Compound	Symmetry	Theory	Static dielectric constant κ
silver scandium oxide AgScO$_2$	R-3m, No. 166	ML-r2SCAN meta-GGA	12
magnesium iridium oxide Mg$_6$Ir$_2$O$_9$	P-31m, No. 162	ML-r2SCAN meta-GGA	11
Sr$_{12}$BeGeAs$_7$P$_3$	R3, No. 146	ML-r2SCAN and r2SCAN+rVV10	16
Na$_4$CaP$_6$O$_{18}$	C2/c, No. 15	ML-r2SCAN meta-GGA	6.1
La2BeZnCd2P12	P-1	ML-r2SCANh	15
titanium bismuth tungsten oxide Ti$_3$Bi$_6$W$_2$O$_{18}$	P-1, No. 2	ML-PBEsol+U	66
aluminum actinium beryllium oxide AlAcBe$_2$O$_5$	Cc, No. 9	ML-r2SCAN meta-GGA	17
sodium cobalt oxide Na$_5$Co$_4$O$_9$	C2/m, No. 12	ML-r2SCAN meta-GGA	10
magnesium molybdenum selenide MgMoSe$_4$	P2/c, No. 13	ML-r2SCAN meta-GGA	19
lanthanum niobium oxide LaNb$_3$O$_9$	C2, No. 5	ML-r2SCAN meta-GGA	101
sodium copper vanadium sulfide NaCu$_2$VS$_4$	P-42m, No. 111	ML-r2SCAN and r2SCAN+rVV10	6.3
FrCs$_3$NiP$_2$S$_8$	C2/c, No. 15	ML-r2SCAN and r2SCAN+rVV10	7
thallium hafnium sulfide Tl$_2$HfS$_3$	P2$_1$/m, No. 11	ML-r2SCAN and r2SCAN+rVV10	26
Cu2ZnSiP4	Pc	ML-HSE06 hybrid DFT	13
tantalum vanadium oxide TaVO$_4$	Pbam, No. 55	ML-r2SCAN+U and HSE06	32
GeZn$_3$O$_9$	Cc, No. 9	ML-r2SCAN+U and HSE06	7
CaS3	P-421m	ML-r2SCAN meta-GGA	16
zinc iron oxide ZnFeO$_2$	P4/m, No. 83	ML-HSE06 hybrid DFT	9
lanthanum rhodium oxide	R3c, No. 161	ML-r2SCAN meta-GGA	25
β-hafnium nitride iodide	-	ML-r2SCAN and r2SCAN+rVV10	12
NaSrGe$_2$CN$_5$	P-1, No. 2	ML-r2SCAN meta-GGA	10
barium zinc oxide Ba$_{35}$ZnO$_{36}$	P1, No. 1	ML-r2SCAN meta-GGA	38
AlSi$_2$SbSe$_5$S$_3$	P1, No. 1	ML-r2SCAN meta-GGA	10
SP$_2$O$_7$	Cm, No. 8	ML-r2SCAN+U and HSE06	5.3